Estimated by a model fitted to DFT

cubic Pd(100) deposited on orthorhombic Co2Si(101) / ML-r2SCAN+rVV10 / work of separation (WoS): 4.29 J m-2
P63/mmc Ti2InN(0001) on F-43m ZnTe(110) / ML-r2SCAN+rVV10 (remark: this method failed a lab check: work of separation) / work of separation (WoS): 2.32 J m-2
P4/nmm TaMoN(001) on P6/mmm HfB2(10-11) / ML-r2SCAN+rVV10 / work of separation (WoS): 2.37 J m-2
cubic Ti2C(110) deposited on hexagonal HfB2(10-11) / ML-r2SCAN+rVV10 / work of separation (WoS): 4.28 J m-2